Crystal & Symmetry & Method & Result \\
\hline
Be$_{3}$In$_{2}$Th$_{6}$O$_{18}$ & P6/mcc & ML-r²SCAN & formation energy per atom -3.38 eV/atom \\
CsNbO3 & P4mm & ML-r²SCAN & ε(0) 20.0 \\